{"compound": "SnTiVO₆", "space_group": "#102", "method": "ML-r2SCAN+U and HSE06", "electronic contribution to the dielectric constant": 5.67}